Learned estimates of DFT results for materials that may not exist (not calculations).

When the (021) surface of Ti3CuS in Cmcm is calculated with ML-DFT (r2SCAN), the E_surf is 1.79 J m⁻².
We ran ML-DFT (r2SCAN) on Rb3Sr5Ge4Ta4O24 in P4/mmm and found that its formation energy is -2.73 eV/atom.
When the junction between CaxPb1−xSnO3 (x = 0.5) and PbZrO3, coherently strained to (001)-oriented GdScO3 is calculated with an ML model of a dielectric-dependent hybrid with spin–orbit coupling (remark: this method failed a lab check), the band offset CBM(PbZrO3) − CBM(Ca0.5Pb0.5SnO3) is -0.06 eV.
When the RuAl/c-BN(001) interface is calculated with ML-r2SCAN with HSE06 band edges (remark: this method failed a lab check), the Schottky barrier to the conduction band is 3.30 eV.
When the AuCu3/4H-SiC(000-1) interface is calculated with ML-r2SCAN with HSE06 band edges (remark: this method failed a lab check), the Schottky barrier to the conduction band is 1.39 eV.
When melt-quenched amorphous Ni0.45Zr0.41Ta0.07W0.07 is calculated with ML-DFT (r2SCAN) (remark: a learned potential made the glass), the gravimetric density is 9.08 g/cm^3.
We ran ML-DFT (r2SCAN) on the interface between NbCd and a-HfO2 (remark: a learned potential made the glass) and found that its work of adhesion W_ad for rigid separation is 0.87 J m⁻².
When the VNi3/Ga2AsSb(001) interface is calculated with ML-DFT (r2SCAN), the interfacial energy γ is 0.81 J m⁻².
We ran ML-r2SCAN+rVV10 on glassy As0.53Sb0.47 (remark: a learned potential made the glass) and found that its energy of formation is 0.11 eV/atom.
We ran ML-r2SCAN+rVV10 with HSE06 band edges on tetragonal Cs2HgO2(101)/cubic BeS(110) and found that its band offset VBM(Cs2HgO2) − VBM(BeS) is 2.68 eV.
When hexagonal BeO(11-20) covered by tetragonal ZrH2(101) is calculated with ML-r2SCAN+rVV10 with HSE06 band edges (remark: this method failed a lab check), the Schottky barrier to the conduction band is 4.75 eV.
We ran ML-r2SCAN+rVV10 on amorphous Si42Te21La19Ni18 oxide (remark: a learned potential made the glass) and found that its gravimetric density is 4.40 g/cm^3.
We ran an ML model of a dielectric-dependent hybrid with spin–orbit coupling on PbTiO3/SrZrO3 on SrTiO3(001) (remark: this method failed a lab check) and found that its band offset CBM(SrZrO3) − CBM(PbTiO3) is 1.97 eV.
We ran an ML model of a dielectric-dependent hybrid with spin–orbit coupling on the junction between β-(AlxGa1−x)2O3 (x = 0.125) and β-Ga2O3, coherently strained to (−201)-oriented β-Al1.5In0.5O3 (remark: this method failed a lab check) and found that its band offset VBM(β-Al0.25Ga1.75O3) − VBM(β-Ga2O3) is -0.02 eV.
When the ZrN/ZnSe(001) interface is calculated with ML-DFT (r2SCAN), the interfacial energy γ is 0.77 J m⁻².
We ran ML-HSE06 on a learned potential's paths on Al hopping between interstitial positions in Al4SbAs3 in P-43m (ion charge: 3, path: the easiest) and found that its migration energy ΔE_m is 0.87 eV.
When NiZr on amorphous HfSiO4 is calculated with ML-DFT (r2SCAN) (remark: a learned potential made the glass), the work of adhesion W_ad for rigid separation is 2.26 J m⁻².
We ran ML-DFT (r2SCAN) on the neutral Vac(O) defect in V2PbBaO7 in P2_1/c (under oxygen-rich conditions) and found that its energy of formation is 4.32 eV.
We ran ML-r2SCAN+rVV10 with HSE06 band edges on the V(110)/GeO2(101) (rutile type) interface and found that its Schottky barrier to the conduction band is 0.37 eV.
When HgPaNdLi4Se3S4 in P-1 is calculated with ML-r2SCAN+rVV10, the hole effective mass m_h* is 1.24 m₀.
We ran ML-r2SCAN+rVV10 with HSE06 band edges on monolayer phosphorene on CoSi2(111) (remark: this method failed a lab check) and found that its Schottky barrier to the conduction band is 0.56 eV.
When tetragonal FeNi(101)/cubic LaSb(100) is calculated with ML-r2SCAN+rVV10 (remark: this method failed a lab check), the work of separation per unit area is 2.09 J m⁻².
We ran ML-hybrid DFT (HSE06) on the ZnMgRb2F6(1 1 1) surface in P4/mmm (from the bulk band edges) and found that its ionization potential (IP) is 8.07 eV.
We ran ML-DFT (r2SCAN) on the titanium–tin anti-site defect pair in Pd2SnRe4Ti3O24 in P-3 (charge: 0) and found that its total energy change on exchanging the positions of two nearby atoms is 0.00 eV.